formula, space group, system, method, remark, result
3C-SiC–Zr0.9Sn0.1O2 interface, -, -, ML-r²SCAN with hybrid band edges, a learned potential made the glass; this method failed a lab check, "conduction band offset (CBO, Zr0.9Sn0.1O2 relative to 3C-SiC) 1.64 eV"
Zn0.4375Mg0.5625S0.6875Te0.3125/In0.6875Ga0.3125P heterojunction on a (001) ZnSe substrate, -, -, ML-HSE06 with spin–orbit coupling, this method failed a lab check, CBO (In0.6875Ga0.3125P relative to Zn0.4375Mg0.5625S0.6875Te0.3125) -0.46 eV
Zn4Sc5Y, P4/mmm, -, ML-r2SCAN meta-GGA, -, modulus of elasticity in shear 43.3 GPa
amorphous Ge45Sn30Se25, -, -, ML-r²SCAN with HSE06's shift, a learned potential made the glass; this method failed a lab check, predicted Tauc optical gap 0.27 eV
TiGa3Si2, P6/mmm, (21-30) surface, ML-r2SCAN meta-GGA, -, F adsorption energy (r2SCAN) -1.35 eV
In0.6875Al0.3125As/AlAs0.5Sb0.5 heterojunction on a (001) GaSb substrate, -, -, ML-HSE06 with spin–orbit coupling, this method failed a lab check, CBO (AlAs0.5Sb0.5 relative to In0.6875Al0.3125As) 0.67 eV
ScCsS2, C2/c, -, ML-r2SCAN meta-GGA, -, ion-clamped dielectric constant (r²SCAN) 3.66
Zr3SbN, Cmcm, (010) slab, ML-r2SCAN meta-GGA, -, electron work function 4.31 eV
rutile-structured ruthenium dioxide (110)/cobalt aluminide (110) interface, -, -, ML-r²SCAN+rVV10, this method failed a lab check, work of separation 2.79 J m-2
"crystalline Re3W gate on zirconia, with 2 O/nm² at the interface", -, -, ML-r2SCAN meta-GGA, a learned potential made the glass; this method failed a lab check, "Φm,eff 4.31 eV"
Pb3W gate on silica, -, -, ML-r2SCAN meta-GGA, a learned potential made the glass; this method failed a lab check, "Φm,eff 3.94 eV"
Ba7RaZn2Ni14O24, P-1, "(001) surface, from the bulk band edges", ML-r2SCAN meta-GGA, -, valence band maximum below the vacuum level 2.61 eV
monolayer GeS on Ir(111), -, -, ML-r²SCAN+rVV10 with HSE06 band edges, this method failed a lab check, Schottky barrier height for electrons 1.02 eV
Pb4Mo3GeO12, R3m, (10-17) surface, ML-r2SCAN meta-GGA, -, surface energy γ 0.73 J m-2
P63/mmc LiO(0001) on Fm-3m SrF2(111), -, -, ML-r²SCAN+rVV10 with HSE06 band edges, -, VBO (LiO relative to SrF2) 4.67 eV
MnLu2Si4, Amm2, (111) slab, ML-r2SCAN meta-GGA, -, surface energy γ 1.30 J m-2
GeSnO4, Cmmm, "(010) surface, from the bulk band edges", ML-HSE06 hybrid DFT, -, valence band maximum below the vacuum level 9.00 eV
Ga2AgAsS2, I-4m2, "(213) slab, from the bulk band edges", ML-r²SCAN+rVV10, -, valence band maximum below the vacuum level 5.42 eV
Li3CaPd2, P6/mmm, (10-11) surface, ML-r2SCAN meta-GGA, -, surface energy γ 0.79 J m-2
MoZrHf4, C2/m, (101) slab, ML-r2SCAN meta-GGA, -, surface energy γ 1.92 J m-2
Pt2PTe2, P6_3/mmc, (0001) slab, ML-r2SCAN meta-GGA, -, electron work function 4.56 eV
La2ScTa3O12, P-1, "(100) surface, from the bulk band edges", ML-r2SCAN meta-GGA, -, valence band maximum below the vacuum level 6.62 eV
Ru15Ga3Ti12Hf8, R-3, -, ML-r2SCAN meta-GGA, -, modulus of elasticity in shear 93 GPa
PdTe, P6_3/mmc, -, "ML-r²SCAN, quasi-harmonic to first order", -, mean linear thermal expansion coefficient at room temperature from r2SCAN 14.9 ppm/K